{"formula": "lead in gold at 750 K", "xc": "ML-DFT-r2SCAN", "ΔG_seg (bulk → GB) [eV]": -0.45}
{"formula": "Ba2In2MoO4F9", "sg": "Pm", "xc": "ML-r2SCAN and HSE06", "total (electronic + ionic) dielectric constant": 12.1}
{"formula": "NbN (10-10) (P-6m2) on a CuInSe2 (110) (I-42d) substrate", "xc": "ML-r2SCAN+rVV10", "remark": "this method failed a lab check", "ideal work of separation (W_sep) [J/m²]": 0.54}
{"formula": "Ti2Ta3V3O16", "sg": "P21", "xc": "ML-r2SCAN+U", "remark": "without LO-TO splitting", "ω_max(Γ) [cm^-1]": 861}
{"formula": "tetragonal Zn4O3S", "sg": "I-42m, No. 121", "xc": "ML-DFT-r2SCAN", "optical dielectric constant": 4.87}
{"formula": "AgMgGaTe3", "sg": "Cm", "xc": "ML-DFT-r2SCAN", "ε_elec from r2SCAN": 7.87}
{"formula": "ZrSiO4 (100) (zircon type)/Pt (001) interface", "xc": "ML-r2SCAN+rVV10", "remark": "this method failed a lab check", "separation work [J/m²]": 1.07}
{"formula": "Ca9ScAl15O33", "sg": "C2", "case": "(021) surface", "xc": "ML-DFT-r2SCAN", "surface energy σ [J/m²]": 1.45}
{"formula": "β-Sc2Te3/β-Al1.5Ga0.5O3 heterojunction, pseudomorphic on β-In0.5Ga1.5O3(001)", "xc": "an ML model of a dielectric-dependent hybrid + SOC", "remark": "this method failed a lab check", "conduction band discontinuity ΔE_c (positive if higher in β-Al1.5Ga0.5O3) [eV]": 1.11}
{"formula": "Si0.88Sc0.12O1.44N0.34 glass", "xc": "ML-r2SCAN+rVV10", "remark": "a learned potential made the glass", "E-modulus [GPa]": 96}
{"formula": "rhombohedral Cr4NbMn8Ta3O24", "sg": "R3m, No. 160", "xc": "ML-r2SCAN+U+rVV10", "K_0 [GPa]": 182}
{"formula": "ScZnCrIn3F12", "sg": "P-1", "xc": "ML-r2SCAN+U+rVV10", "formation energy from the elements [eV atom⁻¹]": -2.85}